# Estimates from a network trained on simulations for materials that may not exist (not simulated directly)

When LaZn on O-terminated diamond(110) is calculated with ML-r2SCAN with HSE06 band edges (remark: this method failed a lab check), the electron Schottky barrier is 3.7 eV.